ML estimates for real and hypothetical materials (not simulated directly).

ML-r2SCAN+rVV10 run on CsYCoBr6 (P312, No. 149) finished: electron mass (in the ab plane) = 30 m_e
ML-r2SCAN+rVV10 run on GeSe (R3m, No. 160) finished: electron mass (in the ab plane) = 0.22 m_e
ML-r2SCAN run on ZnMnTe2 (P3m1) finished: electron mass (in the ab plane) = 1.4 m_e
ML-r2SCAN run on CaAl2Ir2O7 (R32, No. 155) finished: electron mass (in the ab plane) = 3 m_e
ML-r2SCAN run on KFeITe6 (P312) finished: electron mass (in the ab plane) = 1.0 m_e
ML-r2SCAN+rVV10 run on Be2GeS4 (I-42m, No. 121) finished: electron mass (in the ab plane) = 0.6 m_e
ML-r2SCAN+rVV10 run on Br (R-3c) finished: electron mass (in the ab plane) = 4 m_e
ML-r2SCAN+U run on Ba2BiCrO6 (I4/mmm, No. 139) finished: electron mass (in the ab plane) = 0.7 m_e
ML-r2SCAN+rVV10 run on Li2PbCl4 (I-42d, No. 122) finished: electron mass (in the ab plane) = 1.0 m_e
ML-r2SCAN run on Pb3Ga3SbGe2O14 (P321, No. 150) finished: electron mass (in the ab plane) = 0.4 m_e
ML-r2SCAN+rVV10 run on PbNpScS6 (P-31c, No. 163) finished: electron mass (in the ab plane) = 6 m_e
ML-r2SCAN run on Ba2YO3Br (P4/nmm, No. 129) finished: electron mass (in the ab plane) = 0.5 m_e
ML-r2SCAN run on LaHfSbO6 (P312, No. 149) finished: electron mass (in the ab plane) = 0.6 m_e
ML-r2SCAN run on CsCuS (P4/nmm, No. 129) finished: electron mass (in the ab plane) = 0.3 m_e
ML-r2SCAN+rVV10 run on Ba6Se2SO3 (P4/m) finished: electron mass (in the ab plane) = 0.6 m_e
ML-r2SCAN+rVV10 run on Rb3AgO2 (R-3c) finished: electron mass (in the ab plane) = 0.7 m_e